Estimates, from a fitted model

# ML-estimated bandgap [eV]; ML-estimated coefficient of thermal conductivity [W/(cm K)]; ML-estimated bulk modulus K [GPa]; ML-estimated volume per atom [Å³]
BaP2Rb2S6, 4.1 0.0079 19.8 27.9
Na0.6NbAg0.4Te2O7, 3.1 0.0102 47.7 14.79
F2, 6.1 0.0233 4.01 15.15
ZnSe0.9O0.1, 2.4 0.0456 69 21.6
BiO3Tl, 1.9 0.0118 92 15.20
Ca5S4Te, 4.0 0.059 57 24.9
Sr2Sb7HO14, 3.0 0.0130 35.5 16.69
AgBiO2, 2.1 0.0175 63 17.52